Estimates for ideal, clean interfaces

Task: estimate the ML-estimated r²SCAN+rVV10 result for RbH (100) with a Ge4As2Te7 (0001) overlayer.
Answer: work of separation W_sep 0.24 J m⁻²